ML-HSE06 predicts that a lanthanum substitutional on strontium (La_Sr) in Cs₂Sr₂TbDySe₆ (C2/c) (remark: further charges may be stable; 4f levels left out) has a donor level (0/+) above E_v of 2.7 eV.
ML-r2SCAN gives Tb₃Sc₃Ni₄Ge₈ (C2/m) a G-modulus of 66 GPa.